According to ML-r²SCAN, the (0001) face of AlBe2CN (R3m) has an ionization energy of 4.00 eV. At the ML-r²SCAN level, TaHf9InO21 (P-1) shows an estimated band gap of 1.78 eV. At the ML-r2SCAN+rVV10 level, the TiN (100)/1L WSSe (Se side down) junction shows a unrelaxed work of separation of 0.55 J/m². According to ML-HSE, Zn2PbRb3F9 (P-3m1) has an estimated band gap of 5.51 eV. At the ML-r2SCAN on a learned potential's paths level, interstitial hafnium diffusion in GaNiHf (F-43m) (path: the easiest) shows a migration barrier of 1.28 eV. At the ML-r2SCAN with HSE06 band edges level, Y2C/diamond (100) (remark: this method failed a lab check) shows an electron barrier of 4.22 eV. At the ML-TASK level, Sr10(PO4)6S (P-3) shows an estimated band gap of 5.62 eV. According to ML-r2SCAN with HSE06 band edges, Nb3Ge/CdTe (001) (remark: this method failed a lab check) has an electron barrier of 0.53 eV. At the ML-RPBE level, the (110) face of AlPdRhMg (F-43m) shows an adsorption energy of Cl by RPBE of -1.19 eV. At the ML-r2SCAN+rVV10 with HSE06 band edges level, AlAs (110) [F-43m] on Li2Te (111) [Fm-3m] shows a valence offset (film less substrate) of -0.12 eV. According to ML-r²SCAN, a dilute Al dopant in Pt has a heat of solution from its element of -2.96 eV. At the ML-r²SCAN level, LaIr5/c-BN (110) shows an interface energy of 3.12 J/m².